Surrogate-model predictions

1. Fm-3m NbC(100) on Im-3m Ra(100): ML-predicted r²SCAN+rVV10 work per unit area to separate the interface into two free surfaces 0.99 J m⁻²
2. yellow TlI (111) on a cubic PbS (100) substrate: ML-predicted r²SCAN+rVV10 work per unit area to separate the interface into two free surfaces 0.38 J m⁻²
3. rhombohedral CuInO2 (11-20) on a calcium ferrite-type SrIn2O4 (001) substrate: ML-predicted r²SCAN+rVV10 work per unit area to separate the interface into two free surfaces 1.24 J m⁻²
4. body-centered tetragonal Pa (101) on an orthorhombic Ag3Sn (021) substrate: ML-predicted r²SCAN+rVV10 work per unit area to separate the interface into two free surfaces 2.72 J m⁻²
5. rutile-type RuO2 (110) on an orthorhombic PbCl2 (100) substrate: ML-predicted r²SCAN+rVV10 (remark: this method failed a lab check: work of separation) work per unit area to separate the interface into two free surfaces 0.89 J m⁻²
6. Fm-3m Cu(111) on Pm-3m CsAu(110): ML-predicted r²SCAN+rVV10 (remark: this method failed a lab check: work of separation) work per unit area to separate the interface into two free surfaces 1.14 J m⁻²
7. monoclinic MnPS3 (001) on a loellingite FeAs2 (010) substrate: ML-predicted r²SCAN+rVV10 work per unit area to separate the interface into two free surfaces 0.32 J m⁻²
8. P63/mmc NiAs(10-11) on F-43m ZnSe(110): ML-predicted r²SCAN+rVV10 (remark: this method failed a lab check: work of separation) work per unit area to separate the interface into two free surfaces 0.43 J m⁻²
9. W5Si3-type V5Si3 (101) on a cubic TbHg (111) substrate: ML-predicted r²SCAN+rVV10 work per unit area to separate the interface into two free surfaces 3.18 J m⁻²
10. tetragonal Mo5Si3 (101) on a hexagonal Ta2GaC (0001) substrate: ML-predicted r²SCAN+rVV10 work per unit area to separate the interface into two free surfaces 4.87 J m⁻²
11. tetragonal TiGa3 (001) on a cubic ZnS (100) substrate: ML-predicted r²SCAN+rVV10 (remark: this method failed a lab check: work of separation) work per unit area to separate the interface into two free surfaces 1.88 J m⁻²
12. cubic ScAl3 (110) on an orthorhombic BiInO3 (100) substrate: ML-predicted r²SCAN+rVV10 (remark: this method failed a lab check: work of separation) work per unit area to separate the interface into two free surfaces 2.51 J m⁻²
13. hexagonal Ti (0001) on a hexagonal YB2 (10-10) substrate: ML-predicted r²SCAN+rVV10 work per unit area to separate the interface into two free surfaces 5.74 J m⁻²